Properties predicted by machine learning for possibly hypothetical materials.

[ML-r2SCANh] orthorhombic Rb2Bi(IO3)5 [Aem2, #39] (remark: without LO-TO splitting): highest optical phonon frequency at Γ = 847 cm-1
[ML-r2SCAN+rVV10] rhombohedral Bi6MnO10 [R-3m, #166] (remark: without LO-TO splitting): highest optical phonon frequency at Γ = 590 cm-1